These calculated values have been blurred a little, so none is exact

LaAlO3 in R-3c, diffusing Si interstitials with charge 0, rhombohedral | approximate r2SCAN (remark: r2SCAN's barrier changed by -0.34 eV from the smaller supercell to the larger, so it may not be converged in the cell's size) | rate-limiting migration barrier (in all three dimensions): 1.12 eV